Within ML-r²SCAN+rVV10, the Zr₈NiP₂Pd (5-4-13) surface (space group R-3) is found to have a surface energy of 2.0 J/m2.
the Cd₂Sc₈N₇ (0001) surface (space group P6₃/mmc) was studied in ML-r²SCAN+rVV10, where its surface energy equals 0.8 J/m2.